These calculated values have been blurred a little, so none is exact.

The approximate r2SCAN upper bound on the migration barrier (in all three dimensions) for vacancy-mediated gallium diffusion on the titanium sublattice in TiO2 (I41/amd, anatase, -5 charge state) (remark: The guest and the vacancy have formal charges of one sign, so they may repel, and be kept together only by the definition) is 2.03 eV.
Q: What is the approximate HSE06 with spin–orbit coupling electron barrier from the first layer into the second for Si0.125Ge0.875/Ge on Ge(110)? A: about 0.00 eV.
The electron barrier from the first layer into the second that approximate HSE06 with spin–orbit coupling assigns to Al0.9375Ga0.0625P0.9375Sb0.0625/GaP on GaP(001) is about 0.79 eV.
Evaluating the segregation energy (from the interior of In0.5Ga0.5P) for B_Ga or B_In at the In0.5Ga0.5P/GaAs(001) interface (0.78×10¹⁴ per cm²) with approximate r2SCAN gives 0.03 eV.
The approximate HSE06 value of the migration barrier (along [0 0 1]) for helium hopping between interstitial positions in GeO2 (P3121, α-quartz, neutral) is about 0.21 eV.
For single-layer h-BN supported on Sb(01-12), the approximate r2SCAN+rVV10 unrelaxed work of separation is 0.46 J/m².
For a substitutional sulfur dopant neighboring a substitutional selenium dopant (SSi–SeSi) in Si-I, the binding energy (positive if they attract) (S_Si(+1) + Se_Si(0) → S_Si–Se_Si(+1)) at the approximate HSE06 level of theory is 2.21 eV.
